Machine-learning estimates, not calculations

- monoclinic hafnium oxide, Li_i-N_i pair: ML-estimated HSE06 hybrid DFT (remark: shallow levels aren't counted) transition level above valence band (+2/0) 2.24 eV
- 4H-SiC (space group P63mc), Sn on C's site next to interstitial C: ML-predicted HSE06 hybrid DFT binding energy (positive if they attract) (Sn_C(0) + C_i(+1) → Sn_C–C_i(+1)) 1.04 eV